Learned estimates of DFT results for known or invented materials (not first-principles results):

Calculations on tetragonal CaRu$_{2}$C$_{2}$ in I4/mmm, #139 with ML-r2SCAN yield a shear modulus of 65 GPa. With ML-r2SCAN, we obtain for Nd2Mn2Se7 in P2/c a shear modulus of 28 GPa. With ML-r2SCAN+U, we obtain for Na2Ni2B12O21 in C2/c a shear modulus of 38 GPa. Calculations on tetragonal YRhAsO in P4/nmm, #129 with ML-r2SCAN yield a shear modulus of 46 GPa. Calculations on trigonal PbMg$_{2}$F$_{6}$ in P$\bar{3}$1m, #162 with ML-r2SCAN yield a shear modulus of 30 GPa. Calculations on orthorhombic Ba$_{2}$TaN$_{3}$ in Cmc2$_{1}$, #36 with ML-r2SCAN yield a shear modulus of 24 GPa. With ML-r2SCAN+rVV10, we obtain for monoclinic BaBiSb in P2$_{1}$/m, #11 a shear modulus of 18 GPa. With ML-r2SCAN, we obtain for tetragonal Sr$_{4}$Sc$_{2}$Tc$_{3}$S$_{3}$ in P4/m, #83 a shear modulus of 32 GPa.